Estimates from a network trained on simulations

Calculations on Os(0001) on MgO(110) (rock salt structure) with ML-r2SCAN+rVV10 with HSE06 band edges yield a Schottky barrier to the conduction band of 3.18 eV.
With ML-r2SCAN+rVV10 with HSE06 band edges, we obtain for CaO(001) (rock salt type) covered by Ir(111) a Schottky barrier to the conduction band of 3.26 eV.
With ML-r2SCAN+rVV10 with HSE06 band edges, we obtain for Ta2O5(110) (B-type pentoxide type) covered by Re(0001) a Schottky barrier to the conduction band of 1.57 eV.
With ML-r2SCAN+rVV10 with HSE06 band edges, we obtain for NaF(001) (rock salt type) covered by Au(111) a Schottky barrier to the conduction band of 5.02 eV.
With ML-r2SCAN+rVV10 with HSE06 band edges, we obtain for Sr-terminated SrHfO3(010) (orthorhombic perovskite type) covered by Zn(0001) a Schottky barrier to the conduction band of 2.36 eV.
Calculations on Hf(0001) on MgTiO3(10−14) (ilmenite structure) with ML-r2SCAN+rVV10 with HSE06 band edges yield a Schottky barrier to the conduction band of 0.71 eV.
With ML-r2SCAN+rVV10 with HSE06 band edges, we obtain for TiAl(101) on ThO2(110) (fluorite structure) a Schottky barrier to the conduction band of 2.01 eV.
With ML-r2SCAN+rVV10 with HSE06 band edges, we obtain for Au(001) on GaN(11−20) (wurtzite structure) a Schottky barrier to the conduction band of 1.46 eV.
With ML-r2SCAN+rVV10 with HSE06 band edges, we obtain for BaO(110) (rock salt type) covered by Zn(0001) a Schottky barrier to the conduction band of 0.63 eV.
With ML-r2SCAN+rVV10 with HSE06 band edges, we obtain for ZnO(10−10) (wurtzite type) covered by Ga(010) a Schottky barrier to the conduction band of -0.09 eV.
Calculations on Li2O(110) (antifluorite type) covered by Tl(0001) with ML-r2SCAN+rVV10 with HSE06 band edges yield a Schottky barrier to the conduction band of 3.53 eV.
Calculations on Pt(001) on CuAlO2(01−12) (delafossite structure) with ML-r2SCAN+rVV10 with HSE06 band edges yield a Schottky barrier to the conduction band of 2.23 eV.
With ML-r2SCAN+rVV10 with HSE06 band edges, we obtain for YAlO3(010) (orthorhombic perovskite type) covered by RuAl(110) a Schottky barrier to the conduction band of 3.89 eV.
Calculations on V(110) on YPO4(100) (zircon structure) with ML-r2SCAN+rVV10 with HSE06 band edges yield a Schottky barrier to the conduction band of 3.11 eV.
With ML-r2SCAN+rVV10 with HSE06 band edges, we obtain for PbWO4(101) (scheelite type) covered by CuZn(110) a Schottky barrier to the conduction band of 1.96 eV.
Calculations on SnO(001) (litharge type) covered by Ga(010) with ML-r2SCAN+rVV10 with HSE06 band edges yield a Schottky barrier to the conduction band of -0.24 eV.
With ML-r2SCAN+rVV10 with HSE06 band edges, we obtain for PbF2(110) (fluorite type) covered by CuPd(110) a Schottky barrier to the conduction band of 2.74 eV.
Calculations on BaO(110) (rock salt type) covered by Os(0001) with ML-r2SCAN+rVV10 with HSE06 band edges yield a Schottky barrier to the conduction band of 0.90 eV.
Calculations on ZnO(11−20) (wurtzite type) covered by Ca(111) with ML-r2SCAN+rVV10 with HSE06 band edges yield a Schottky barrier to the conduction band of -0.34 eV.
With ML-r2SCAN+rVV10 with HSE06 band edges, we obtain for Pt(111) on BaF2(110) (fluorite structure) a Schottky barrier to the conduction band of 5.12 eV.
With ML-r2SCAN+rVV10 with HSE06 band edges, we obtain for Pb-terminated PbTiO3(100) (tetragonal perovskite type) covered by TiAl(101) a Schottky barrier to the conduction band of 0.59 eV.
Calculations on YVO4(110) (zircon type) covered by Pt3Sn(111) with ML-r2SCAN+rVV10 with HSE06 band edges yield a Schottky barrier to the conduction band of 0.61 eV.
Calculations on Ta2O5(111) (B-type pentoxide type) covered by Pb(001) with ML-r2SCAN+rVV10 with HSE06 band edges yield a Schottky barrier to the conduction band of 0.87 eV.
Calculations on KTaO3(110) (cubic perovskite type) covered by Al(001) with ML-r2SCAN+rVV10 with HSE06 band edges yield a Schottky barrier to the conduction band of -0.55 eV.